Learned estimates of DFT results for possibly hypothetical materials (not calculations):

[ML-r2SCAN] rhombohedral Sc9Y3Te2P6S4 [R3m]: bulk modulus K = 93 GPa